1. a-Si₀.₉₅Ca₀.₀₅O₀.₉₅N₀.₆₆: ML-r²SCAN+rVV10 (remark: a learned potential made the glass) formation energy -2.10 eV/atom
2. a-Al₀.₉₄La₀.₀₆O₁.₅: ML-r²SCAN+rVV10 (remark: a learned potential made the glass) formation energy -3.27 eV/atom
3. Fe₄₈Zr₃₇B₁₅ metallic glass: ML-DFT-r2SCAN (remark: a learned potential made the glass) formation energy -0.03 eV/atom
4. a-Si₅₇Cu₂₆Zr₁₇: ML-DFT-r2SCAN (remark: a learned potential made the glass) formation energy -0.09 eV/atom
5. Ni₃₈Si₃₅Hf₁₄Ta₁₃ metallic glass: ML-DFT-r2SCAN (remark: a learned potential made the glass) formation energy -0.49 eV/atom
6. amorphous Ga54N32H9O5 at 2.468 g/cm³: ML-r²SCAN+rVV10 (remark: a learned potential made the glass) formation energy -0.50 eV/atom
7. Fe₈₃La₈Zr₆B₃ metallic glass: ML-DFT-r2SCAN (remark: a learned potential made the glass) formation energy 0.11 eV/atom
8. a-Si₀.₉₃B₀.₀₇O₀.₈₈N₀.₇₂: ML-r²SCAN+rVV10 (remark: a learned potential made the glass) formation energy -1.97 eV/atom
9. amorphous Co52Ga26Hf22 oxide: ML-r²SCAN+rVV10 (remark: a learned potential made the glass) formation energy -2.37 eV/atom
10. a-Si₀.₈₈Zn₀.₁₂O₁.₄₆N₀.₂₈: ML-r²SCAN+rVV10 (remark: a learned potential made the glass) formation energy -2.50 eV/atom
11. amorphous Al40Ti34B26 oxide: ML-r²SCAN+rVV10 (remark: a learned potential made the glass) formation energy -3.05 eV/atom
12. amorphous Sb8Ge11Se81: ML-r²SCAN+rVV10 (remark: a learned potential made the glass) formation energy -0.06 eV/atom
13. a-Si₀.₇₁Al₀.₂₄B₀.₀₅O₁.₂₄N₀.₄₁: ML-r²SCAN+rVV10 (remark: a learned potential made the glass) formation energy -2.44 eV/atom
14. Zr₄₃Al₂₉Si₂₈ metallic glass: ML-DFT-r2SCAN (remark: a learned potential made the glass) formation energy -0.51 eV/atom
15. amorphous Sb96Ge4 oxide: ML-r²SCAN+rVV10 (remark: a learned potential made the glass) formation energy -1.43 eV/atom
16. amorphous Ga₂O₃/Al₂O₃-doped GeO₂ (8.5 mol% Ga₂O₃ and 4.5 mol% Al₂O₃): ML-r²SCAN+rVV10 (remark: a learned potential made the glass) formation energy -1.83 eV/atom